Properties predicted by machine learning for known or invented materials (not simulated directly).

[ML-r2SCAN meta-GGA] cesium tin iodide [R3m], (10-14)-oriented surface: surface energy per unit area = 0.08 J/m2
[ML-r2SCAN meta-GGA] Cu1 Ni9 Pt2 [P4/mmm], (001)-oriented surface: surface energy per unit area = 2.27 J/m2
[ML-r²SCAN+rVV10] S2 Sb3 Se6 W1 [R-3m], (01-15)-oriented surface: surface energy per unit area = 0.24 J/m2
[ML-r2SCAN meta-GGA] Ge2 K2 Mg2 O7 [P-31m], (0001)-oriented surface: surface energy per unit area = 0.77 J/m2
[ML-r2SCAN meta-GGA] Ag1 Sb3 [I4/mmm], (301)-oriented surface: surface energy per unit area = 0.37 J/m2
[ML-r2SCAN meta-GGA] B6 Rh1 Y2 [C2/m], (001)-oriented surface: surface energy per unit area = 2.14 J/m2
[ML-r2SCAN meta-GGA] La4 Ni1 S7 [C2/m], (001)-oriented surface: surface energy per unit area = 0.49 J/m2
[ML-r2SCAN meta-GGA] Co9 Ir3 Nb3 Os1 [C2/m], (110)-oriented surface: surface energy per unit area = 2.66 J/m2